## RhSI bilayer
ML-r2SCAN+rVV10 results
remark: this method failed a lab check
interfacial work of separation: 0.298 J/m²

## non-crystalline Ta₁₃.₄B₁₂.₃Hf₅.₁Mg₃.₄O₆₅.₇
ML-r2SCAN with HSE06's shift results
remark: a learned potential made the glass; this method failed a lab check
predicted Tauc optical gap: 4.99 eV

## LaAlTiO5 (space group Amm2)
ML-DFT-r2SCAN results
static dielectric constant ε_0: 22.6

## Nb₃Pb–amorphous HfO₂ interface
ML-DFT-r2SCAN results
remark: a learned potential made the glass
unrelaxed work of adhesion: 1.03 J/m²

## Gd6WO12 (space group R-3), Gd and W on each other's sites, charge: 0
ML-DFT-r2SCAN results
antisite pair formation energy (nearby sites): 1.88 eV

## Ti alloyed with Mo (T = 450 K)
ML-DFT-r2SCAN results
grain boundary segregation free energy: -0.40 eV

## monoclinic YB₃Se₆(110) surface (space group C2/c), from the bulk band edges
ML-DFT-HSE06 results
ionisation energy: 6.08 eV

## tetragonal BeCu₄ (space group I4/m)
ML-DFT-r2SCAN results
electron-phonon resistivity at 300 K: 3.32 μΩ-cm

## amorphous Si55B45 oxynitride with 30% N
ML-r2SCAN+rVV10 results
remark: a learned potential made the glass
formation energy E_f: -2.16 eV atom⁻¹

## cubic HgCd₅CaCs₃F₁₇ (space group Pm3̄m)
ML-DFT-HSE06 results
predicted VBM–CBM gap: 4.29 eV

## β-(AlₓIn₁₋ₓ)₂O₃ (x = 0.75)/β-Al₀.₇₅In₀.₅Ga₀.₇₅O₃ heterostructure, (010) orientation, at the in-plane lattice constant of β-Ga₂O₃
an ML model of a dielectric-dependent hybrid + SOC results
remark: this method failed a lab check
conduction-band edge of the second layer above that of the first layer: -0.87 eV

## tetragonal W₂ThSi₂C(102) surface (space group P4/mmm)
ML-r2SCAN+rVV10 results
electron work function: 4.11 eV

## crystalline IrMoN₂–amorphous Al₂O₃ interface, with 4.5 interfacial O atoms per nm²
ML-DFT-r2SCAN results
remark: a learned potential made the glass; this method failed a lab check
Φ_m,eff: 5.39 eV

## crystalline WN–amorphous ZrO₂ interface, with 4.5 interfacial O atoms per nm²
ML-DFT-r2SCAN results
remark: a learned potential made the glass; this method failed a lab check
Φ_m,eff: 4.56 eV

## CsCl-type PrCd(100)/trigonal Te(101̄0)
ML-r2SCAN+rVV10 with HSE06 band edges results
remark: this method failed a lab check; 4f levels left out
n-type SBH: 0.33 eV

## BaV2O6 (space group P21/c), neutral V vacancy, V-rich
ML-DFT-r2SCAN results
formation enthalpy: 11.10 eV